Sn in Ag at 900 K was studied in ML-r2SCAN, where its grain boundary segregation free energy equals -0.13 eV.
Within ML-r2SCAN, Se in the Ni matrix (T = 800 K) is found to have a grain boundary segregation free energy of -0.88 eV.
Within ML-r2SCAN, N in Pt at 750 K is found to have a grain boundary segregation free energy of -0.34 eV.
Within ML-r2SCAN, Tl in Pt at 800 K is found to have a grain boundary segregation free energy of -0.42 eV.
N in the Al matrix (T = 850 K) was studied in ML-r2SCAN, where its grain boundary segregation free energy equals -0.32 eV.
Mg in the Cu matrix (T = 650 K) was studied in ML-r2SCAN, where its grain boundary segregation free energy equals -0.46 eV.
Within ML-r2SCAN, Al in the Pt matrix (T = 400 K) is found to have a grain boundary segregation free energy of -0.05 eV.
Y in the Ni matrix (T = 500 K) was studied in ML-r2SCAN, where its grain boundary segregation free energy equals -1.70 eV.
F in the Ni matrix (T = 450 K) was studied in ML-r2SCAN, where its grain boundary segregation free energy equals -1.48 eV.
Li in the Au matrix (T = 550 K) was studied in ML-r2SCAN, where its grain boundary segregation free energy equals -0.08 eV.
Se in Mo at 500 K was studied in ML-r2SCAN, where its grain boundary segregation free energy equals -1.50 eV.
Within ML-r2SCAN, H in the Cu matrix (T = 800 K) is found to have a grain boundary segregation free energy of -0.20 eV.
Ga in the Ag matrix (T = 800 K) was studied in ML-r2SCAN, where its grain boundary segregation free energy equals -0.19 eV.
K in the Ru matrix (T = 550 K) was studied in ML-r2SCAN, where its grain boundary segregation free energy equals -1.74 eV.
Within ML-r2SCAN, Ir in the Al matrix (T = 500 K) is found to have a grain boundary segregation free energy of -0.63 eV.
Within ML-r2SCAN, V in the Pt matrix (T = 600 K) is found to have a grain boundary segregation free energy of 0.00 eV.
Br in the Ru matrix (T = 700 K) was studied in ML-r2SCAN, where its grain boundary segregation free energy equals -1.56 eV.
Within ML-r2SCAN, Ta in Al at 750 K is found to have a grain boundary segregation free energy of -0.31 eV.
Within ML-r2SCAN, Zn in the Au matrix (T = 600 K) is found to have a grain boundary segregation free energy of -0.19 eV.
Tl in the Au matrix (T = 550 K) was studied in ML-r2SCAN, where its grain boundary segregation free energy equals -0.39 eV.
Within ML-r2SCAN, Ga in Pd at 400 K is found to have a grain boundary segregation free energy of -0.27 eV.
Within ML-r2SCAN, Si in the Ni matrix (T = 850 K) is found to have a grain boundary segregation free energy of -0.39 eV.
Mn in the Ag matrix (T = 700 K) was studied in ML-r2SCAN, where its grain boundary segregation free energy equals -0.01 eV.
Within ML-r2SCAN, S in the Ir matrix (T = 600 K) is found to have a grain boundary segregation free energy of -1.87 eV.